compound, symmetry, case, theory, result
YScO3, Pnma, "Y and Sc on each other's sites, charge: 0", ML-r²SCAN, energy required to interchange two atoms on nearby lattice sites 1.47 eV
Ni1 O3 Os1, P1, at 300 K, ML-r²SCAN+U, lattice thermal conductivity κl in the absence of isotopic disorder 12.5 W/m-K